Surrogate-model predictions

## AlAs (space group F-43m), Ta hopping via vacancies, zinc-blende, on Al's site, paired with a vacancy of Al, charge -2
surrogate r2SCAN results
migration barrier: 2.19 eV

## α-quartz SiO2, one Cu atom in an interstitial position with Cu at an interstitial site as its nearest neighbour
surrogate HSE06 results
binding energy for all-neutral constituents: 3.8 eV

## rutile GeO2, N on the O site next to Sn at a Ge site
ML-HSE06 results
remark: shallow levels aren't counted
thermodynamic charge transition level (+3/0) from the valence band: 0.44 eV

## Ga2O3 (space group C2/m), Nb atom at an interstitial site, q = +3, β-phase
ML-estimated r2SCAN results
energy barrier for diffusion (excluding formation): 1.26 eV